Machine-learning estimates, not calculations

ML-estimated r2SCAN+rVV10 gives dizirconium silicide (001) (I4/mcm) grown on magnesium antimonate (100) (P4₂/mnm) (remark: this method failed a lab check: work of separation) a W_sep of 4.99 J/m^2. ML-estimated r2SCAN+rVV10 predicts that yttrium disilicide (001) (I4₁/amd) grown on GaO₂H (100) (Pnma) (remark: this method failed a lab check: work of separation) has a W_sep of 0.38 J/m^2. ML-estimated r2SCAN+rVV10 gives calcium peroxide (001) (I4/mmm) grown on phosphorus (010) (Cmce) a W_sep of 1.26 J/m^2. ML-estimated r2SCAN+rVV10 gives Im-3m Ra(110) on P63/mmc ZrNi3(10-11) a W_sep of 2.08 J/m^2. ML-estimated r2SCAN+rVV10 gives Fm-3m NbN(100) on P6/mmm LaZn5(11-21) a W_sep of 1.72 J/m^2. ML-estimated r2SCAN+rVV10 predicts that Ta₄N₅ (100) (I4/m) grown on HoRh (100) (Pm3̄m) has a W_sep of 3.51 J/m^2. ML-estimated r2SCAN+rVV10 predicts that potassium oxide (111) (Fm3̄m) grown on aluminum arsenide (111)A (F4̄3m) has a W_sep of 0.46 J/m^2. ML-estimated r2SCAN+rVV10 predicts that NaInSe₂ (112̄0) (R3̄m) grown on rubidium bromide (100) (Fm3̄m) has a W_sep of 0.32 J/m^2. ML-estimated r2SCAN+rVV10 gives niobium carbide (100) (Fm3̄m) grown on dicobalt silicide (001) (Pnma) a W_sep of 2.88 J/m^2. ML-estimated r2SCAN+rVV10 gives HfIr₃ (110) (Pm3̄m) grown on tungsten (111) (Im3̄m) a W_sep of 6.66 J/m^2. ML-estimated r2SCAN+rVV10 gives vanadium diboride (101̄2) (P6/mmm) grown on TiAlN₂ (001) (P4/mmm) [rock salt (100)] a W_sep of 4.18 J/m^2. ML-estimated r2SCAN+rVV10 gives ruthenium dioxide (110) (P4₂/mnm) grown on potassium bromate (112̄0) (R3m) (remark: this method failed a lab check: work of separation) a W_sep of 1.28 J/m^2. ML-estimated r2SCAN+rVV10 gives Co₂Al₉ (001) (P2₁/c) grown on chromium dioxide (110) (P4₂/mnm) a W_sep of 3.05 J/m^2. ML-estimated r2SCAN+rVV10 gives HfIr₃ (110) (Pm3̄m) grown on Ca₂PI (101̄4) (R3̄m) (remark: this method failed a lab check: work of separation) a W_sep of 2.07 J/m^2. ML-estimated r2SCAN+rVV10 predicts that Pb₂OClF (001) (Cmme) grown on gallium arsenide (110) (F4̄3m) has a W_sep of 0.7 J/m^2. ML-estimated r2SCAN+rVV10 gives R-3m Sb(0001) on Fd-3m LaNi2(111) a W_sep of 1.7 J/m^2.